Estimates, from a fitted model

Columns: ML-estimated thermal conductivity λ [W/m·K]; ML-estimated melting point [K]; ML-estimated highest phonon frequency [cm⁻¹]
Sm<sub>3</sub>Ga<sub>4.9</sub>V<sub>0.1</sub>O<sub>12</sub> (Ia-3d) = 6.0 2000 768
Ba7Hf4As9 = 1.38 1900 231
LuSbSe<sub>2</sub>O (P4/nmm) = 1.57 1300 449
FeZnSe<sub>3</sub> = 2.05 1100 274
Cd0.89Ba0.11Te = 0.99 1200 165
NaEu<sub>2</sub>BrCl<sub>4</sub> = 1.02 950 228
Ag3SnPt7 = 42.1 1500 203
Pb<sub>0.9</sub>Sn<sub>0.1</sub>S = 1.09 1200 115
La<sub>4</sub>Na<sub>2</sub>Be<sub>4</sub>S<sub>11</sub> = 1.23 1500 557
Eu2Si1.96In0.04Se7 = 1.15 1200 447
Se<sub>3</sub>SiTi = 2.81 1300 566
RbInTe<sub>2</sub> = 0.94 1000 179
ZnAg<sub>2</sub>SiSe<sub>4</sub> = 0.426 1100 422
Yb2Hf2S7 = 1.30 1800 364
Na<sub>2</sub>O<sub>3</sub> = 3.00 720 905
Nb<sub>5</sub>P<sub>3</sub> = 12.0 2400 445